Learned estimates of DFT results for possibly hypothetical materials (not simulated directly):

## CaMg₃Si₃ in Cmcm
ML-r2SCAN results
plasma frequency: 2.5 eV